ML estimates:

With ML-r2SCAN+rVV10, quasi-harmonic to first order, we obtain for SbAlTe3 (Cc) an α_V/3 at 300 K (r2SCAN) of 12 10⁻⁶/K. With ML-r2SCAN, we obtain for Au4Pd3 (C2/m) a direction-averaged coefficient of linear thermal expansion (CLTE) at 300 K of 14 10⁻⁶/K.